A fitted model's guesses for real and hypothetical materials:

Compound & Symmetry & Theory & Remark & Result \\
\hline
TaMn2Ba4NO11F & Cm, No. 8 & ML-DFT-r2SCAN & - & formation enthalpy -2.7 eV per atom \\
GaHgRbSe3 (1 1 0) & P2_1/c, No. 14 & ML-DFT-r2SCAN & - & valence band maximum below the vacuum level 5.1 eV \\
AlAsSb (Sb fraction 0.6875)/In0.0625Al0.9375As0.5625Sb0.4375 heterojunction (substrate: InP(001)) & - & ML-HSE06+SOC & this method failed a lab check & electron barrier from AlAs0.3125Sb0.6875 into In0.0625Al0.9375As0.5625Sb0.4375 0.0 eV \\
AuGa/GaN (000-1) stack & - & ML-DFT-r2SCAN & - & energy per unit interface area 1.2 J/m^2 \\